Estimated by a model fitted to DFT

We ran ML-estimated r2SCAN meta-GGA on the Ge–vacancy pair moving on the Zn sublattice in zinc-blende ZnS [F-43m] (neutral) and found that its migration barrier is 1.85 eV.
We ran ML-predicted HSE06 hybrid DFT on the Ru–vacancy pair moving on the Si sublattice in 4H-silicon carbide [P6₃mc] (+2 charge state) and found that its migration barrier is 5.95 eV.
When Cr diffusing interstitially in rutile germania [P4₂/mnm] (+3 charge state) is calculated with ML-predicted r2SCAN meta-GGA, the migration barrier is 1.32 eV.
When As migration by the interstitial mechanism in LiTaO3 [R3c] (rhombohedral, charge -1) is calculated with ML-r2SCAN meta-GGA, the migration barrier is 0.7 eV.